{"formula": "ZrAl4Te4Pt2O24", "sg": "Pmn21", "xc": "ML-r2SCAN meta-GGA", "predicted band gap [eV]": 1.73}
{"formula": "GeSb4S7", "sg": "P-3m1", "case": "Ge(i) diffusion, ion charge: 2, path: the easiest", "xc": "ML-HSE06 on a learned potential's paths", "migration energy ΔEm [eV]": 0.77}
{"formula": "Y3AgIn2", "sg": "P4/mmm", "case": "(111) slab", "xc": "ML-r2SCAN meta-GGA", "specific surface energy [J m-2]": 1.11}
{"formula": "ScGaTeO6", "sg": "P-6", "case": "Ga vacancy (V(Ga))", "xc": "ML-HSE06 hybrid DFT", "remark": "further charges may be stable", "ε(+/0) − Ev [eV]": 1.40}
{"formula": "Sr2CaMg3O6", "sg": "Cmcm", "case": "N replacing O (N(O))", "xc": "ML-r²SCAN with HSE06 band edges", "remark": "further charges may be stable", "ε(+/0) − Ev [eV]": 1.01}
{"formula": "Ca3CrSiSn2", "sg": "P-3m1", "xc": "ML-r2SCAN meta-GGA", "electron-phonon resistivity at 300 K [μΩ-cm]": 101}
{"formula": "In0.125Al0.125Ga0.75As0.375P0.625–In0.1875Al0.625Ga0.1875P heterointerface (substrate: Zn0.625Cd0.375Se(001))", "xc": "ML-HSE06 + spin-orbit coupling", "remark": "this method failed a lab check", "CBO (In0.1875Al0.625Ga0.1875P − In0.125Al0.125Ga0.75As0.375P0.625) [eV]": -0.17}
{"formula": "Ti4F", "sg": "Cmce", "case": "(041) slab", "xc": "ML-r2SCAN meta-GGA", "E_vac − EF [eV]": 3.80}
{"formula": "Li solute in Cu at 650 K", "xc": "ML-r2SCAN meta-GGA", "free energy change per solute atom on segregation from the bulk to grain boundaries [eV]": -0.24}
{"formula": "amorphous Ta68Y32 oxide", "xc": "ML-r2SCAN meta-GGA", "remark": "a learned potential made the glass", "static dielectric constant": 18.8}
{"formula": "Y8Sc24Zn8CrCo3", "sg": "Cm", "xc": "ML-r2SCAN meta-GGA", "predicted band gap [eV]": 0.00}
{"formula": "Cd2GeSiP4", "sg": "I-4", "case": "Ge-on-Cd antisite (Ge(Cd))", "xc": "ML-HSE06 hybrid DFT", "remark": "further charges may be stable", "ε(+/0) − Ev [eV]": 1.14}
{"formula": "AlN (10-10)/TiPt3 interface", "xc": "ML-r²SCAN with HSE06 band edges", "remark": "this method failed a lab check", "Schottky barrier height for electrons [eV]": 3.03}
{"formula": "SrNbVO6", "sg": "Pbcm", "case": "at 300 K", "xc": "ML-r2SCAN meta-GGA", "lattice thermal conductivity without isotope scattering [W m⁻¹ K⁻¹]": 2.58}
{"formula": "Sc2MoRe3", "sg": "P-3m1", "xc": "ML-r²SCAN+rVV10", "elastic shear modulus [GPa]": 91}
{"formula": "CsMgIn3SnH8N8", "sg": "C2", "xc": "ML-HSE06 hybrid DFT", "high-frequency dielectric constant": 3.83}
{"formula": "non-crystalline tantalum-tellurium (31 at.% Ta and 69 at.% Te)", "xc": "ML-r²SCAN+rVV10", "remark": "a learned potential made the glass", "density [g cm⁻³]": 7.49}
{"formula": "CdTe (001)/Al interface", "xc": "ML-r2SCAN meta-GGA", "interfacial energy [J m-2]": 0.80}
{"formula": "MnCu(CO3)2", "sg": "P-1", "xc": "ML-r2SCAN meta-GGA", "me* [m_e]": 8.4}
{"formula": "Rb3VO3Se", "sg": "P21/m", "xc": "ML-r²SCAN+rVV10", "hole effective mass [m_e]": 9.6}
{"formula": "CaSnSb2", "sg": "I-42d", "case": "(101) surface, from the bulk band edges", "xc": "ML-HSE06 hybrid DFT", "ionization potential [eV]": 4.12}
{"formula": "BiAl2Se4", "sg": "P4/nnc", "xc": "ML-r²SCAN and r²SCAN+rVV10", "high-frequency dielectric constant": 6.90}
{"formula": "Cs5SnP3", "sg": "Imm2", "xc": "ML-r2SCAN meta-GGA", "εs": 12.6}
{"formula": "PdGe on AlGaAs2(110)", "xc": "ML-r2SCAN meta-GGA", "interfacial energy [J m-2]": 0.83}
{"formula": "non-crystalline magnesium-tellurium-sulfur (15 at.% Mg, 36 at.% Te and 49 at.% S)", "xc": "ML-r²SCAN+rVV10", "remark": "a learned potential made the glass", "E [GPa]": 24.2}
{"formula": "InTi4S8", "sg": "R-3m", "xc": "ML-r2SCAN meta-GGA", "ΔEf [eV/atom]": -1.42}
{"formula": "Y2O2(O2)", "sg": "P-3m1", "xc": "ML-r2SCAN meta-GGA", "predicted band gap [eV]": 3.44}
{"formula": "F-43m AlP(110) on Fm-3m Ar(111)", "xc": "ML-r²SCAN+rVV10 with HSE06 band edges", "VBO (AlP − Ar) [eV]": 4.81}
{"formula": "Ca2I3Br", "sg": "R3", "xc": "ML-HSE06 hybrid DFT", "predicted band gap [eV]": 5.02}
{"formula": "MnCo2Al3", "sg": "P-3m1", "case": "neutral Al vacancy, Al-rich", "xc": "ML-r²SCAN+rVV10", "formation energy [eV]": 2.25}
{"formula": "non-crystalline Sr-Ta-Ti-O (cation ratio Sr:Ta:Ti = 46:41:13)", "xc": "ML-r²SCAN+rVV10", "remark": "a learned potential made the glass", "density [g cm⁻³]": 5.96}
{"formula": "Sc5InGa3", "sg": "P63/mcm", "case": "(10-10) surface", "xc": "ML-RPBE", "DFT-RPBE OH adsorption energy [eV]": -2.49}